Learned estimates of DFT results for known or invented materials (not simulated directly):

formula & symmetry & method & bulk modulus K [GPa] \\
\hline
tetragonal Y₈MgAl₄Zn₂Sn & P4̄m2 & ML-r2SCAN meta-GGA & 64 \\